Estimates, from a fitted model

# ML-estimated thermal conductivity [W/m·K]; ML-estimated modulus of compression [GPa]
Y₀.₉₉Pr₀.₀₁VO₄ 9.4 132
P42/mnm RbAg5Te3 0.190 35.2
LaAlS₃ 1.66 81
Zn₀.₉Be₀.₁S 6.2 81
WS₁.₂₇Se₀.₇₃ 48.6 56
BrCl₃ 1.06 7.0
LaAgHfS₄ 0.99 69
KAlSe2 1.59 21.9